Machine-learning estimates, not calculations

* bulk 2H-MoS2, Al on Mo's site next to a vacancy of S: ML-predicted HSE06 binding energy (positive if they attract) (Al_Mo(-1) + v_S(0) + h⁺ → Al_Mo–v_S(0)) 0.59 eV
* wurtzite BeO, nearest-neighbor pair of hafnium replacing a beryllium atom and boron substituting for beryllium: ML-estimated HSE06 (remark: shallow levels aren't counted) (-1/-3) level measured from the valence band maximum 8 eV
* α-Al2O3, copper interstitial beside a beryllium atom occupying an aluminum site: surrogate HSE06 (remark: shallow levels aren't counted) thermodynamic charge transition level (+1/0) from the valence band 3.41 eV
* zinc-blende SiGe, complex of substitutional C on the Si sublattice and N in place of one Ge atom, an ordered alloy: ML-estimated HSE06 association energy for C_Si(0) + N_Ge(0) → C_Si–N_Ge(0) 0.37 eV